These calculated values have been blurred a little, so none is exact

When Zr(i) with charge +4 in bixbyite Y2O3 is calculated with approximate r2SCAN (remark: r2SCAN's barrier changed by -0.51 eV from the smaller supercell to the larger, so it may not be converged in the cell's size; In r2SCAN a form with the displaced host atom further from the guest, or the host further rearranged, lies up to 0.5 eV below the lowest compact form), the migration barrier (in all three dimensions) is 1.97 eV.
We ran approximate r2SCAN on the B_La-V_La pair carrying total charge -3 in La2O3 (hexagonal) and found that its migration enthalpy (within the (0 0 1) plane) is 1.22 eV.
When interstitial zinc diffusion in TiO2 (P42/mnm) (rutile, charge +2) is calculated with approximate r2SCAN, the diffusion barrier (along [0 0 1]) is 0 eV.
We ran approximate r2SCAN on vanadium diffusing interstitially in Ge (+2 charge state, unpaired electrons: 3) and found that its barrier to long-range migration in three dimensions is 1.04 eV.
We ran approximate r2SCAN on the +1 state of Cu(i) in zinc-blende ZnTe and found that its migration barrier (in all three dimensions) is 0.29 eV.
We ran approximate r2SCAN on mobile interstitial As with charge -1 in GeO2 (P3121) (α-quartz) and found that its migration barrier (at least along [0 0 1]) is 1.54 eV.
When Sb atom at an interstitial site, q = -1 in AlAs (F-43m) (zinc-blende) is calculated with approximate r2SCAN (remark: In r2SCAN a form with the displaced host atom further from the guest, or the host further rearranged, lies up to 0.6 eV below the lowest compact form), the activation energy for migration (in all three dimensions) is 0.53 eV.
We ran approximate HSE06 on N_C with a neighbouring V_C, q = +1 in SiC (F-43m) (3C) and found that its activation energy for migration (in all three dimensions) is 4.01 eV.